Rough figures, taken from calculations and perturbed at random

{"compound": "orthorhombic YF3", "system": "Zn_int(+2)", "method": "approximate HSE06", "rate-limiting migration barrier (along [0 1 0]) [eV]": 1.4}